formula, space group, system, method, remark, result
Hf0.1Ge0.9O2/4H-SiC interface, -, -, ML-r2SCAN with hybrid band edges, a learned potential made the glass; this method failed a lab check, "conduction band offset (CBO, the insulator relative to the semiconductor) 0.2 eV"
Mg2OSe, I-42d, "(100) surface, from the bulk band edges", ML-DFT (r2SCAN), -, ionization potential 5.7 eV
film of Mg3La on InGaP2 (110), -, -, ML-r2SCAN with HSE06 band edges, this method failed a lab check, Ec − EF at the interface 0.7 eV
NdPdBi (110) [F-43m]/gallium selenide (0001) [P-6m2], -, -, ML-r2SCAN+rVV10 with HSE06 band edges, 4f levels left out, valence band offset of the film with respect to the substrate 1.7 eV